Q: What does ML-r2SCAN give for orthorhombic TaW₃Mo₄ [No. 47]?
A: The bulk modulus is 285 GPa.

Q: What does ML-r2SCAN+rVV10 give for monoclinic K₂PaBr₆(001) [No. 14]?
A: The surface energy is 0.20 J/m2.

Task: estimate the ML-r2SCAN+rVV10 result for the IrO₂(110)/tetragonal HfO₂(001) interface (remark: this method failed a lab check).
Answer: work of separation 2.05 J/m²

Q: What does ML-r2SCAN+rVV10 give for P4/mmm BaNb4O6(001) on C2/m Ga4GeO8(20-1) (remark: this method failed a lab check)?
A: The work of separation is 0.99 J/m².

Task: estimate the ML-r2SCAN result for the amorphous SiO₂/HfO₂ interface modified by an oxide layer of 75 at.% Sn and 25 at.% Ge on a cation basis (remark: a learned potential made the glass; this method failed a lab check; the HfO2 is largely crystalline).
Answer: threshold shift -0.036 V

Q: What does ML-r2SCAN+U give for monoclinic CuCrB₂O₄(OH)₂ [No. 15]?
A: The shear modulus is 81 GPa.

Q: What does ML-r2SCAN give for a VP contact on InP(100)?
A: The interface energy is 1.36 J/m².

Q: What does ML-r2SCAN give for trigonal ScCu₂B₂(0001) [No. 164]?
A: The work function is 4.27 eV.

Q: What does ML-r2SCAN+rVV10 give for Ca5InSb2Rh2 [R-3]?
A: The bulk modulus is 51.8 GPa.

Q: What does ML-r2SCAN+rVV10 with HSE06 band edges give for Co replacing Bi (Co_Bi) in orthorhombic Ba₂MgBiSb [No. 36] (remark: further charges may be stable)?
A: The transition level above valence band (+1/0) is 0.07 eV.

Task: estimate the ML-PBEsol result for K2RuMgB6C6 [P312].
Answer: bulk modulus 134 GPa

Q: What does an ML model of the study of adsorption in HSE06 (starting from r2SCAN's structures) give for cubic Cu₃TaO₄(100) [No. 215]?
A: The adsorption energy of NH3 by HSE06 is -1.00 eV.

Q: What does ML-r2SCAN give for tetragonal YRu₂Ge₃ [No. 139]?
A: The plasma frequency is 3.59 eV.

Q: What does ML-r2SCAN give for orthorhombic Ca₂MgAsP [No. 36] (temperature: 300 K)?
A: The isotopically pure lattice thermal conductivity is 3.5 W/(m K).

Q: What does ML-r2SCAN+rVV10 with HSE06 band edges give for a Pt(111)/MgSiN₂(100) stack?
A: The electron barrier is 3.65 eV.

Task: estimate the ML-HSE06+SOC result for the InGaAs (In fraction 0.125)/Al₀.₂₅Ga₀.₇₅As₀.₉₃₇₅P₀.₀₆₂₅ interface, coherently strained to (001)-oriented GaAs (remark: this method failed a lab check).
Answer: electron barrier from the first layer into the second 0.36 eV

Q: What does ML-r2SCAN give for tetragonal Ta₄C₅(101) [No. 87]?
A: The work function is 4.21 eV.

Task: estimate the ML-r2SCAN result for amorphous Al–Si–O–N (28.7 at.% Al, 10.1 at.% Si, 56.9 at.% O and 4.3 at.% N) (remark: a learned potential made the glass).
Answer: predicted gap with tail states 3.78 eV

Q: What does ML-r2SCAN+rVV10 with HSE06 band edges give for the TiAl₃(112)/ScVO₄(101) interface, lattice match 2 (remark: this method failed a lab check)?
A: The electron barrier is 0.35 eV.

Q: What does ML-r2SCAN give for orthorhombic Y₂FeSn₆ [No. 65]?
A: The plasma frequency is 3.54 eV.

Task: estimate the ML-r2SCAN+rVV10 with HSE06 band edges result for a Pb(111)/diamond-type C(111) stack.
Answer: electron barrier 3.77 eV

Task: estimate the ML-r2SCAN+rVV10 result for monoclinic PdZr₂S₄ [No. 12].
Answer: mean lattice thermal conductivity with one isotope of each element at 300 K by the Boltzmann equation in r2SCAN 3.13 W/(m K)

Task: estimate the ML-r2SCAN+rVV10 result for triclinic Cs₃Ac₂LaHf₆Te₉Se₉ [No. 2] (remark: without LO-TO splitting).
Answer: top optical phonon 218 cm-1

Task: estimate the ML-r2SCAN+rVV10 result for amorphous Ta–Te–B–O (23.8 at.% Ta, 3.6 at.% Te, 2.4 at.% B and 70.2 at.% O) (remark: a learned potential made the glass).
Answer: density 6.92 g/cm³

Q: What does ML-r2SCAN give for As/Er site exchange in tetragonal ErNi₄As₂ [No. 136] (charge: 0)?
A: The energy to exchange two nearby atoms is 3.58 eV.

Q: What does ML-r2SCAN+rVV10 give for cubic MgPdSb(211) [No. 216]?
A: The work function is 4.34 eV.

Q: What does ML-r2SCAN give for rhombohedral Pd₃Au₂In₂ [No. 166]?
A: The plasma frequency is 6.70 eV.

Q: What does ML-HSE06 give for O replacing N (O_N) in triclinic C₁₄H₈N₆S₂ [No. 2] (remark: further charges may be stable)?
A: The transition level above valence band (+1/0) is 1.33 eV.

Task: estimate the ML-HSE06+SOC result for the InP/MgSSe (Se fraction 0.75) interface, coherently strained to (001)-oriented InP (remark: this method failed a lab check).
Answer: electron barrier from the first layer into the second 0.81 eV

Q: What does ML-r2SCAN give for a WB contact on SiGe(100)?
A: The interface energy is 1.82 J/m².

Q: What does ML-r2SCAN give for TlCu7Ge8O8N8 [Cm]?
A: The shear modulus is 30.3 GPa.

Task: estimate the ML-r2SCAN+U result for a (010) slab of triclinic SnTaO(AsO₄) [No. 2] (from the bulk band edges).
Answer: ionization energy 5.66 eV